Estimated by a model fitted to DFT

estimated r²SCAN+rVV10 gives tetragonal InBi(001) covered by tetragonal MoO2(001) a work of separation of 1.04 J/m².
estimated r²SCAN+rVV10 predicts that Be(0001) on SrVO3(110) (remark: this method has passed no lab check, and failed one on pairs that react) has a work of separation of 1.78 J/m².